Machine-learning estimates, not calculations

When a complex of one Hf atom in place of a host Ga atom and the Hf_Ga substitutional defect at nearest-neighbour separation in wurtzite GaN (P63mc) is calculated with ML-HSE06, the E_B (neutral) is -0.17 eV.
When Al at a Si site next to an extra, interstitial Li atom in 4H-SiC is calculated with ML-estimated HSE06, the binding energy with pair and constituents neutral is 3.74 eV.
When the 1NN complex of an interstitial Si atom with an extra Cr atom between lattice sites in diamond cubic Si (Fd-3m) is calculated with ML-HSE06, the binding energy (attraction positive) for Cr_i(+1) + Si_i(+1) → Cr_i–Si_i(+2) is 1.01 eV.
When N substituting for B next to a Mn interstitial in bulk hexagonal BN is calculated with ML-estimated HSE06, the pair binding energy (N_B(-1) + Mn_i(0) → N_B–Mn_i(-1)) is 3.58 eV.
We ran ML-estimated HSE06 on N substituting for O paired with a Be_i interstitial in monoclinic HfO2 and found that its binding energy (positive if they attract) (N_O(-1) + Be_i(+2) → N_O–Be_i(+1)) is 1.26 eV.